Surrogate-model predictions

With ML-HSE06, we obtain for the V_Ga-Mn_i pair in zinc-blende GaSb (remark: shallow levels aren't counted) a +1/0 level below the conduction band minimum of 0.73 eV.
Calculations on the interstitial Cr atom in the 0 charge state in Ge (diamond-cubic) with ML-r2SCAN yield a hopping barrier for long-range diffusion of 0.6 eV.
With ML-predicted HSE06, we obtain for the Sc_Hf substitutional defect with the Se-on-O substitution as its nearest neighbour in monoclinic HfO2 a binding energy (Fermi level at the conduction band's bottom) of 0.26 eV.
With estimated r2SCAN, we obtain for the interstitial Cr atom in the +1 charge state in ZnO (wurtzite) a migration enthalpy of 0.67 eV.
With ML-HSE06, we obtain for the nearest-neighbour pair of Sb on the Al sublattice and a single As atom replacing N in wurtzite AlN (space group P63mc) (remark: shallow levels aren't counted) a ε(+2/+1) measured down from the conduction band edge of 2.11 eV.
Calculations on Re at a site normally held by Ga in the first coordination shell of an extra O atom between lattice sites in zinc-blende GaP with ML-HSE06 (remark: shallow levels aren't counted) yield a location of ε(0/-1) above the valence band edge of 1.99 eV.
With surrogate HSE06, we obtain for Ge on C's site next to O on C's site in 3C-SiC (space group F-43m) (remark: shallow levels aren't counted) a +1/0 level relative to the VBM of 1.82 eV.
With estimated HSE06, we obtain for the V_N defect next to one Sn atom in place of a host Si atom in β-Si3N4 (remark: shallow levels aren't counted) a ε(0/-1) above the valence band maximum of 2.73 eV.
With estimated HSE06, we obtain for a complex of substitutional K on the Ga sublattice and P replacing a N atom in wurtzite GaN a binding energy for K_Ga(+2) + P_N(+1) + h⁺ → K_Ga–P_N(+4) of 2.41 eV.
Calculations on the 0 state of the Se interstitial in Y2O3 (space group Ia-3) (bixbyite) with ML-estimated r2SCAN yield a migration barrier of 1.02 eV.
Calculations on the 0 state of diffusing S interstitials in bixbyite Sc2O3 with ML-r2SCAN yield a long-range migration barrier of 1.34 eV.
With ML-predicted HSE06, we obtain for the Ga vacancy next to an extra, interstitial Fe atom in zinc-blende GaAs (space group F-43m) an energy released by the reaction v_Ga(-2) + Fe_i(+1) → v_Ga–Fe_i(-1) of 1.58 eV.
Calculations on a Br_O substitution paired with a Fe interstitial in B1 MgO with ML-HSE06 yield a binding energy (positive if they attract) (Br_O(-1) + Fe_i(0) → Br_O–Fe_i(-1)) of 0.6 eV.
Calculations on phosphorus on the oxygen site next to a vanadium interstitial defect in bixbyite In2O3 (space group #206) with ML-estimated HSE06 (remark: shallow levels aren't counted) yield a (8+/6+) level's depth below the conduction band minimum of 1.8 eV.
Calculations on a tantalum atom occupying a gallium site paired with substitutional zinc on the gallium sublattice in β-Ga2O3 with ML-estimated HSE06 yield a binding energy for E_F pinned at the host's own trapped hole's level of -0.1 eV.
With ML-HSE06, we obtain for Ca substituting for W paired with N at a Se site in 2H-WSe2 (space group P63/mmc) a binding energy of the pair in charge state -2 of 0.35 eV.
With ML-HSE06, we obtain for diffusing Ge interstitials in the -2 charge state in Si (diamond-cubic) a hopping barrier for long-range diffusion of 0.78 eV.
With ML-predicted HSE06, we obtain for interstitial H next to interstitial K in α-quartz SiO2 a Fermi-level-dependent binding energy at the conduction band's bottom of -0.38 eV.
Calculations on Ag on the Zn site paired with C on the S site in zinc-blende ZnS (space group F-43m) with ML-predicted HSE06 (remark: shallow levels aren't counted) yield a -2/-3 thermodynamic level (from VBM) of 2.55 eV.
With ML-r2SCAN, we obtain for interstitial Ni in charge state +1 in SiGe, ordered as zinc blende (the real alloy is random) a migration barrier of 0.28 eV.
With estimated HSE06, we obtain for a Ta atom occupying an Al site paired with Ti in place of one Al atom in alpha-Al2O3 a binding energy (positive if they attract) (Ta_Al(0) + Ti_Al(-1) → Ta_Al–Ti_Al(-1)) of 0.96 eV.
With estimated r2SCAN, we obtain for N on interstitial sites in the -1 charge state in LaAlO3 (space group R-3c) (rhombohedral) a migration energy of 1.27 eV.
With ML-HSE06, we obtain for a nearest-neighbor pair of substitutional Zn on the Ce sublattice and a Ba_Ce substitution in fluorite CeO2 (remark: shallow levels aren't counted) a +1/0 charge-state transition energy above the VBM of 0.51 eV.
Calculations on N on S's site next to Na on Mo's site in molybdenite (MoS2) (space group P63/mmc) with ML-predicted HSE06 (remark: shallow levels aren't counted) yield a location of ε(-1/-2) above the valence band edge of 0.72 eV.
Calculations on B substituting for In next to one Ga atom in place of a host Zn atom in InGaZnO4 (space group P2/m) (an ordered alloy) with ML-estimated HSE06 yield a complex binding energy with E_F at the valence band's top of -0.18 eV.
Calculations on the nearest-neighbour pair of a single Cl interstitial and a single Cr interstitial in m-ZrO2 with estimated HSE06 yield a binding energy, neutral complex from neutral partners of 1.02 eV.
With ML-HSE06, we obtain for a complex of Cr on the C site and substitutional O on the C sublattice in diamond a complex binding energy for total charge -1 of 4.89 eV.
Calculations on a vacancy of Si next to interstitial Ni in zircon-type ZrSiO4 with estimated HSE06 (remark: shallow levels aren't counted) yield an energy of the -1/-2 transition above the valence band top of 2.84 eV.
With surrogate HSE06, we obtain for the nearest-neighbour pair of Be occupying one Hf site and Ge occupying one Hf site in hafnon (HfSiO4) (remark: shallow levels aren't counted) a +1/0 ionization level above the VBM of 0.58 eV.
With ML-predicted HSE06, we obtain for Ta occupying one B site and the P-on-B substitution side by side in bulk hexagonal BN (remark: shallow levels aren't counted) a +1/0 level, VBM-referenced of 3.15 eV.
Calculations on vacancy-assisted P on Cu sites (with V_Cu) in fcc Cu with ML-estimated r2SCAN yield a diffusion barrier of 0.76 eV.
With ML-estimated HSE06, we obtain for chlorine in place of one arsenic atom next to zirconium replacing a boron atom in cubic BAs (space group F-43m) (remark: shallow levels aren't counted) a thermodynamic +2/+1 level above the valence band of 0.45 eV.